Zr2Mo3Au4O [R-3m] by ML-r2SCAN meta-GGA → modulus of rigidity 52 GPa
RbEuAsSe4 [Ama2] by ML-r2SCAN+rVV10 → modulus of rigidity 12 GPa
Mg2Ir3Ga [P63/mmc] by ML-r2SCAN meta-GGA → modulus of rigidity 60 GPa
RbLa2ThSb2Te2 [R-3m] by ML-r2SCAN+rVV10 → modulus of rigidity 23 GPa
Mg3TeO6 (magnesium orthotellurate) [R3] by ML-r2SCAN meta-GGA → modulus of rigidity 89 GPa
AuBAsTe [R3m] by ML-r2SCAN+rVV10 → modulus of rigidity 23 GPa
La8Ni3Te3PdS9 [Pnma] by ML-r2SCAN+rVV10 → modulus of rigidity 37 GPa
Ti2VNb5Co4Si4 [P-42m] by ML-r2SCAN meta-GGA → modulus of rigidity 107 GPa
InSnSe2 [P4/mmm] by ML-r2SCAN+rVV10 → modulus of rigidity 21 GPa
Ca5Pb2O8 [Immm] by ML-r2SCAN meta-GGA → modulus of rigidity 54 GPa
Ca7Cu3Ag2As3Pd11 [Imm2] by ML-r2SCAN meta-GGA → modulus of rigidity 34 GPa
ScIr7 [Fm-3m] by ML-r2SCAN meta-GGA → modulus of rigidity 203 GPa